Estimates, from a fitted model

For each compound: ML-estimated band gap [eV]; ML-estimated relative permittivity
RbLu₇Se₁₁ is 1.82 13.8
Ca₃(AsO₄)₂ is 5.40 14.8
Zn₃CeAs₃ is 0.33 24.0
Br₃.₆Cl₂.₄Cs₂Ir is 1.50 5.9
C8Se6I3N5 is 2.86 5.4
KInO₂ is 3.81 10.4
KTlSeO is 1.72 12.3
Cu₀.₉₉Au₀.₀₁CrSe₂ is 0.64 17.5
LiCaP is 2.27 15.2
As₂Se₀.₁₂Te₂.₈₈ is 0.68 191
PbMo₀.₈W₀.₂O₄ is 3.44 29.2
CeSbO4 is 3.03 14.4
CsZn₀.₂₆W₁.₇₄O₆ (Fd3̄m) is 3.48 17.5
Ga(ClO₃)₃ is 6.68 6.1
Nd₂MoO₆ is 3.36 15.8
Na₆Ge₁.₈₄Si₀.₁₆O₇ is 4.48 6.9